Surrogate-model predictions

{"formula": "Pm-3n Nb3Pt (110)/I-43d Y2C3 (110) stack", "xc": "ML-predicted r²SCAN+rVV10", "interfacial work of separation [J m-2]": 3.5}
{"formula": "I4/mcm V5Si3 (100)/Fm-3m CaO (100) stack", "xc": "ML-predicted r²SCAN+rVV10", "remark": "this method failed a lab check: work of separation", "interfacial work of separation [J m-2]": 2.5}
{"formula": "HfO2 (101) (tetragonal zirconia type)/Ru (0001) interface", "xc": "ML-predicted r²SCAN+rVV10", "remark": "this method failed a lab check: a work of adhesion's change between two substrates", "interfacial work of separation [J m-2]": 1.7}
{"formula": "Im-3m V (110)/Fm-3m Na2S (110) stack", "xc": "ML-predicted r²SCAN+rVV10", "remark": "this method failed a lab check: work of separation", "interfacial work of separation [J m-2]": 1.3}
{"formula": "P63/mmc Pt2B (10-10)/Fm-3m Co2MnSn (110) stack", "xc": "ML-predicted r²SCAN+rVV10", "interfacial work of separation [J m-2]": 3.5}
{"formula": "P21/c ZrO2 (11-1)/Cmc21 Ge2ON2 (110) stack", "xc": "ML-predicted r²SCAN+rVV10", "interfacial work of separation [J m-2]": 1.5}
{"formula": "F-43m LiZnN (110)/P-3m1 ThCu2P2 (0001) stack", "xc": "ML-predicted r²SCAN+rVV10", "interfacial work of separation [J m-2]": 1.3}
{"formula": "Pnma GdAlO3(100) on Cmc21 K2Se3(100)", "xc": "ML-predicted r²SCAN+rVV10", "interfacial work of separation [J m-2]": 0.8}
{"formula": "P-3m1 HfTe2 (0001)/P63/mmc AuSn (0001) stack", "xc": "ML-predicted r²SCAN+rVV10", "interfacial work of separation [J m-2]": 0.7}
{"formula": "P21/c Ba2TiO4 (10-1)/Pn-3m Cu2O (110) stack", "xc": "ML-predicted r²SCAN+rVV10", "interfacial work of separation [J m-2]": 1.4}
{"formula": "Pm-3m CoAl (100)/Fd-3m HfW2 (111) stack", "xc": "ML-predicted r²SCAN+rVV10", "interfacial work of separation [J m-2]": 5.9}
{"formula": "P63/mmc La (0001)/C2/m NbTe2 (20-1) stack", "xc": "ML-predicted r²SCAN+rVV10", "interfacial work of separation [J m-2]": 2.1}
{"formula": "Cmcm ZrSi2(010) on I4/mcm Co2B(101)", "xc": "ML-predicted r²SCAN+rVV10", "interfacial work of separation [J m-2]": 4.4}
{"formula": "P63/mmc Pt2B(0001) on Fd-3m Si(100)", "xc": "ML-predicted r²SCAN+rVV10", "remark": "this method failed a lab check: work of separation", "interfacial work of separation [J m-2]": 3.4}
{"formula": "P6/mmm SrPd5(10-10) on R-3m Bi2GeTe4(0001)", "xc": "ML-predicted r²SCAN+rVV10", "remark": "this method failed a lab check: work of separation", "interfacial work of separation [J m-2]": 1.6}
{"formula": "N-terminated antiperovskite-structured Ti3AlN (001)/Ti (0001) interface", "xc": "ML-predicted r²SCAN+rVV10", "remark": "this method has passed no lab check, and failed one on pairs that react", "interfacial work of separation [J m-2]": 3.8}
{"formula": "Fd-3m ScNi2 (110)/P6422 TaSi2 (10-10) stack", "xc": "ML-predicted r²SCAN+rVV10", "interfacial work of separation [J m-2]": 4.9}
{"formula": "P4/nmm ZrSiSe (001)/Pm-3m MgPd (110) stack", "xc": "ML-predicted r²SCAN+rVV10", "interfacial work of separation [J m-2]": 1}
{"formula": "P63/mcm Zr5Al3C(10-10) on Cmcm Sr3Sn2O7(100)", "xc": "ML-predicted r²SCAN+rVV10", "remark": "this method failed a lab check: work of separation", "interfacial work of separation [J m-2]": 1.3}
{"formula": "Pbam Ru5Si3 (010)/R-3m KHoS2 (0001) stack", "xc": "ML-predicted r²SCAN+rVV10", "remark": "this method failed a lab check: work of separation", "interfacial work of separation [J m-2]": 0.5}
{"formula": "Pm-3m NiAl (110)/F-43m InP (110) stack", "xc": "ML-predicted r²SCAN+rVV10", "remark": "this method failed a lab check: work of separation", "interfacial work of separation [J m-2]": 1.7}
{"formula": "Sr-terminated orthorhombic perovskite-structured SrSnO3 (010)/Ni (001) interface", "xc": "ML-predicted r²SCAN+rVV10", "remark": "this method failed a lab check: a work of adhesion's change between two substrates", "interfacial work of separation [J m-2]": 1.3}
{"formula": "R-3m CuRhO2 (10-11)/R-3m AgScO2 (0001) stack", "xc": "ML-predicted r²SCAN+rVV10", "interfacial work of separation [J m-2]": 1.5}
{"formula": "R-3m PtCoO2 (0001)/Pnma PbBr2 (100) stack", "xc": "ML-predicted r²SCAN+rVV10", "remark": "this method failed a lab check: work of separation", "interfacial work of separation [J m-2]": 1.7}
{"formula": "Pna21 CdP2 (110)/P2/c Lu2WO6 (100) stack", "xc": "ML-predicted r²SCAN+rVV10", "interfacial work of separation [J m-2]": 1.2}
{"formula": "P63/mmc Be (0001)/Pm-3m TbHg (111) stack", "xc": "ML-predicted r²SCAN+rVV10", "interfacial work of separation [J m-2]": 2.4}
{"formula": "Ibam Ti6Ge5 (110)/P63/mmc AuSn (10-11) stack", "xc": "ML-predicted r²SCAN+rVV10", "interfacial work of separation [J m-2]": 2.2}
{"formula": "Pm-3m PrB6 (111)/R-3m B6As (01-12) stack", "xc": "ML-predicted r²SCAN+rVV10", "remark": "this method failed a lab check: work of separation", "interfacial work of separation [J m-2]": 2.3}
{"formula": "I-42d MgSiAs2 (101)/P63/mmc AgAlO2 (10-10) stack", "xc": "ML-predicted r²SCAN+rVV10", "interfacial work of separation [J m-2]": 1.2}
{"formula": "WC-terminated ζ-Fe2N-structured W2C (110)/NiAl (110) interface", "xc": "ML-predicted r²SCAN+rVV10", "remark": "this method has passed no lab check, and failed one on pairs that react", "interfacial work of separation [J m-2]": 3.3}
{"formula": "P212121 ZnO2H2 (001)/F-43m BAs (110) stack", "xc": "ML-predicted r²SCAN+rVV10", "interfacial work of separation [J m-2]": 1.9}
{"formula": "Pnma Pd3B (001)/R-3m AgScO2 (0001) stack", "xc": "ML-predicted r²SCAN+rVV10", "remark": "this method failed a lab check: work of separation", "interfacial work of separation [J m-2]": 2}